Surrogate-model predictions for possibly hypothetical materials.

β-Al$_{1.25}$In$_{0.5}$Ga$_{0.25}$O$_3$/β-In$_{0.25}$Ga$_{1.75}$O$_3$, ($\bar{2}$01) orientation, at the in-plane lattice constant of β-Al$_{0.25}$Ga$_{1.75}$O$_3$ / an ML model of a dielectric-dependent hybrid + SOC (remark: this method failed a lab check) / hole barrier from the first layer into the second: -0.04 eV
K$_{0.5}$Ag$_{0.5}$TaO$_3$/LaAl$_{0.75}$Y$_{0.25}$O$_3$, (001) orientation, at the in-plane lattice constant of Ba$_{0.5}$Sr$_{0.5}$TiO$_3$ / an ML model of a dielectric-dependent hybrid + SOC (remark: this method failed a lab check) / hole barrier from the first layer into the second: 0.23 eV
PbZr0.25Hf0.75O3/KNbO3 on Ba0.5Pb0.5TiO3(001) / an ML model of a dielectric-dependent hybrid + SOC (remark: this method failed a lab check) / hole barrier from the first layer into the second: 0.80 eV
KNbO$_3$/BaZrO$_3$, (001) orientation, at the in-plane lattice constant of SrZr$_{0.75}$Hf$_{0.25}$O$_3$ / an ML model of a dielectric-dependent hybrid + SOC (remark: this method failed a lab check) / hole barrier from the first layer into the second: 0.59 eV
NaTa0.25Sb0.75O3/CaTiO3 on NdGaO3(001) / an ML model of a dielectric-dependent hybrid + SOC (remark: this method failed a lab check) / hole barrier from the first layer into the second: -0.87 eV
K$_{0.5}$Ag$_{0.5}$Ta$_{0.5}$Nb$_{0.5}$O$_3$/PbTiO$_3$, (001) orientation, at the in-plane lattice constant of BaSnO$_3$ / an ML model of a dielectric-dependent hybrid + SOC (remark: this method failed a lab check) / hole barrier from the first layer into the second: -0.63 eV
LaAl$_{0.5}$Y$_{0.5}$O$_3$/KNbO$_3$, (001) orientation, at the in-plane lattice constant of Sr$_{0.5}$Pb$_{0.5}$HfO$_3$ / an ML model of a dielectric-dependent hybrid + SOC (remark: this method failed a lab check) / hole barrier from the first layer into the second: -0.35 eV
SrGeO3/LaAl0.25Ga0.75O3 on SrTiO3(001) / an ML model of a dielectric-dependent hybrid + SOC (remark: this method failed a lab check) / hole barrier from the first layer into the second: 0.03 eV
SrHfO$_3$/Ba$_{0.5}$Pb$_{0.5}$SnO$_3$, (001) orientation, at the in-plane lattice constant of PrScO$_3$ / an ML model of a dielectric-dependent hybrid + SOC (remark: this method failed a lab check) / hole barrier from the first layer into the second: -0.47 eV
NaTa$_{0.5}$Nb$_{0.5}$O$_3$/LaScO$_3$, (001) orientation, at the in-plane lattice constant of YScO$_3$ / an ML model of a dielectric-dependent hybrid + SOC (remark: this method failed a lab check) / hole barrier from the first layer into the second: -0.07 eV
BiGaO3/AgTa0.25Sb0.75O3 on KTaO3(001) / an ML model of a dielectric-dependent hybrid + SOC (remark: this method failed a lab check) / hole barrier from the first layer into the second: 0.33 eV
BaZrO3/Ba0.5Pb0.5Zr0.5Sn0.5O3 on SrZr0.5Hf0.5O3(001) / an ML model of a dielectric-dependent hybrid + SOC (remark: this method failed a lab check) / hole barrier from the first layer into the second: -0.55 eV